SiPt3O8 shows an ML-estimated coefficient of thermal expansion of around 3.7 10⁻⁶/K.